Surrogate-model predictions

We ran ML-r²SCAN+rVV10 on GaSb(111)A (F-43m) covered by ScB2(10-11) (P6/mmm) (remark: this method failed a lab check: work of separation) and found that its work of separation is 1.7 J/m². When CuInSe2(110) (I-42d) covered by YGe3(010) (Cmcm) is calculated with ML-r²SCAN+rVV10 (remark: this method failed a lab check: work of separation), the work of separation is 1.7 J/m². When Cu3Au(111) in contact with CaF2(110) is calculated with ML-r²SCAN+rVV10 (remark: this method failed a lab check: a work of adhesion's change between two substrates), the work of separation is 0.5 J/m². We ran ML-r²SCAN+rVV10 on Sr2GeSe4(010) (Ama2) covered by HfSi(110) (Pnma) (remark: this method failed a lab check: work of separation) and found that its work of separation is 1 J/m². We ran ML-r²SCAN+rVV10 on Ta3Al2C(110) (P4132) covered by Sr3SnO(110) (Pm-3m) and found that its work of separation is 1.7 J/m². When Nb2GaC(0001) (P63/mmc) covered by TiRu(110) (Pm-3m) is calculated with ML-r²SCAN+rVV10, the work of separation is 5.2 J/m². We ran ML-r²SCAN+rVV10 on MgTe(10-10) (P63mc) covered by NiTe2(0001) (P-3m1) (remark: this method failed a lab check: work of separation) and found that its work of separation is 0.3 J/m². When Ca2SnO4(111) (Pbam) covered by TaS3(10-2) (P21/m) is calculated with ML-r²SCAN+rVV10 (remark: this method failed a lab check: work of separation), the work of separation is 0.6 J/m². We ran ML-r²SCAN+rVV10 on Ti5Si3(10-10) (P63/mcm) covered by TiGa3(001) (I4/mmm) and found that its work of separation is 3.6 J/m². When Y5Ge3(0001) (P63/mcm) covered by Ta2Ni(110) (I4/mcm) is calculated with ML-r²SCAN+rVV10, the work of separation is 3.6 J/m². When CoF2(110) (P42/mnm) covered by HfH2(101) (I4/mmm) is calculated with ML-r²SCAN+rVV10 (remark: this method failed a lab check: work of separation), the work of separation is 1.2 J/m². When I4/mcm Ta2Si(101) on I4/mmm TiAl3(001) is calculated with ML-r²SCAN+rVV10, the work of separation is 3.8 J/m². When Ni3Se2(10-11) (R32) covered by FePt(001) (P4/mmm) is calculated with ML-r²SCAN+rVV10, the work of separation is 2.7 J/m². When BaTiO3(110) (P4mm) covered by TbZn(110) (Pm-3m) is calculated with ML-r²SCAN+rVV10 (remark: this method failed a lab check: work of separation), the work of separation is 1.8 J/m². When Ag2ZnSnS4(001) (I-42m) covered by Os(10-10) (P63/mmc) is calculated with ML-r²SCAN+rVV10 (remark: this method failed a lab check: work of separation), the work of separation is 1.6 J/m². We ran ML-r²SCAN+rVV10 on CaCO3(10-11) (R-3c) covered by K2Te(111) (Fm-3m) and found that its work of separation is 0.5 J/m². When ZrO2(110) (Fm-3m) covered by Mg2Ge(110) (Fm-3m) is calculated with ML-r²SCAN+rVV10, the work of separation is 1.7 J/m². When MoO2(010) (P21/c) covered by Pt(111) (Fm-3m) is calculated with ML-r²SCAN+rVV10, the work of separation is 1.9 J/m². When Li(111) (Im-3m) covered by TiSi2(001) (Cmcm) is calculated with ML-r²SCAN+rVV10, the work of separation is 1.8 J/m². When CaCd2As2(10-11) (P-3m1) covered by YZn(110) (Pm-3m) is calculated with ML-r²SCAN+rVV10 (remark: this method failed a lab check: work of separation), the work of separation is 1.6 J/m². We ran ML-r²SCAN+rVV10 on NdAlO3(01-12) (R-3c) covered by BiOF(001) (P4/nmm) and found that its work of separation is 1.2 J/m². When TiRu(100) (Pm-3m) covered by NbPd3(112) (I4/mmm) is calculated with ML-r²SCAN+rVV10, the work of separation is 4.1 J/m². We ran ML-r²SCAN+rVV10 on Fe(110) (Im-3m) covered by LaRh2(110) (Fd-3m) and found that its work of separation is 3.5 J/m². When SrZnF4(001) (I41/a) covered by Co(10-10) (P63/mmc) is calculated with ML-r²SCAN+rVV10 (remark: this method failed a lab check: work of separation), the work of separation is 0.9 J/m². We ran ML-r²SCAN+rVV10 on YAg(111) (Pm-3m) covered by TiRe(111) (Pm-3m) and found that its work of separation is 3.5 J/m². We ran ML-r²SCAN+rVV10 on PdSi(101) (Pnma) covered by TbTe(100) (Fm-3m) and found that its work of separation is 1.6 J/m². When Cu3Au(110) (Pm-3m) covered by Y3Ge5(001) (Fdd2) is calculated with ML-r²SCAN+rVV10, the work of separation is 2.4 J/m². When Y6WO12(10-11) (R-3) covered by Bi2Se3(0001) (R-3m) is calculated with ML-r²SCAN+rVV10, the work of separation is 0.5 J/m². We ran ML-r²SCAN+rVV10 on TaRuSb(110) (F-43m) covered by AgAlTe2(110) (I-42d) and found that its work of separation is 1.9 J/m². We ran ML-r²SCAN+rVV10 on BiGaO3(100) (Pcca) covered by TiSi(210) (Pnma) (remark: this method failed a lab check: work of separation) and found that its work of separation is 1.9 J/m². When ZnTiO3(0001) (R-3) covered by Nb3B2(110) (P4/mbm) is calculated with ML-r²SCAN+rVV10 (remark: this method failed a lab check: work of separation), the work of separation is 2.4 J/m². We ran ML-r²SCAN+rVV10 on YI3(0001) (R-3) covered by Bi(0001) (R-3m) (remark: this method failed a lab check: work of separation) and found that its work of separation is 0.3 J/m².